Values estimated by a neural network for known or invented materials (not calculations):

ML-r²SCAN+U gives MgFe₂Mo₃O₉ [Cm] a bulk modulus of 168 GPa.
ML-r2SCAN predicts that Cu2SnTeSe2 [Imm2] has a bulk modulus of 59 GPa.
ML-r2SCAN gives Y3Co2PdIn3 [P-3m1] a bulk modulus of 83 GPa.
ML-r²SCAN+rVV10 gives Ni₅AsTe₂ [I4/mmm] a bulk modulus of 50.6 GPa.